Surrogate-model predictions for materials that may not exist (not first-principles results).

## CdSn2Cl6 [Cm]
ML-r2SCAN+rVV10 results
remark: without LO-TO splitting
top zone-centre optical mode: 261 cm-1

## BaMgP2 [Cm]
ML-PBEsol + spin-orbit coupling results
resistivity ρ at 300 K: 75 micro-ohm cm